Machine-learning estimates, not calculations

Formula, Functional, Ideal work of separation (W_sep) [J/m2]
YSe(100) [Fm-3m]/Ca(111) [Fm-3m], ML-estimated r2SCAN+rVV10, 0.83